Estimates from a network trained on simulations for possibly hypothetical materials (not first-principles results):

Calculations on AuSn(10-11) [P63/mmc]/Cs2S(101) [Pnma] with ML-r2SCAN+rVV10 with HSE06 band edges (remark: this method failed a lab check) yield an electron barrier of 1.8 eV.